Estimates, from a fitted model

For each compound: ML-estimated Debye temperature [kelvins]; ML-estimated atomic volume [Å³]; ML-estimated enthalpy of formation from the elements [eV/at.]; ML-estimated hardness [GPa]
MoTe1.81Se0.19 is 220 24 -0.36 2.54
Sr0.85Ca0.15Ni2P2 is 350 16.5 -0.84 5.6
LuCo0.204Ir0.476Si3.13 is 410 16.4 -0.64 9.0
Ca0.8Sr0.2Pd3P is 240 17.0 -0.85 4.63
LaSn2Pd5 is 220 18.6 -0.78 4.52
Ga9AlNd2Ge2 is 280 19.6 -0.40 3.77
Ir2Cr2Ba is 210 19.3 -0.18 5.01
Sr2CuTe0.24W0.76O6 is 370 12.4 -2.44 7.5
Tm0.75Ce0.25 is 160 31 -0.06 0.58
Sc13Ba is 300 27 -0.09 1.10
Ti3Al0.2Ga0.8 is 440 16.6 -0.31 6.9
SrCrIrAs2 is 240 19.8 -0.68 4.67
LaV6Te8 is 240 23 -0.69 2.81
EuAl3Ni is 340 18.7 -0.52 4.94
Co0.22Ni0.78Te2 is 220 23 -0.21 2.42
Ce2Ge3N is 300 20 -0.99 4.69
Pb2Cu5O6 is 240 13.6 -0.82 3.39
Mg3Sr5 is 200 41 -0.06 0.91
Fe6SiS5 is 390 14.4 -0.51 5.4
CaB2Ge2O8 is 560 11.0 -2.53 8.2
GdSb2Rh3 is 260 18.6 -0.79 5.2
Tc0.1Xe0.9 is 79 52 -0.24 0.63
Mn2.66Os3.5Rh1.5B2 is 390 11.9 -0.23 10.0
LiYAs2 is 310 19.7 -1.12 3.36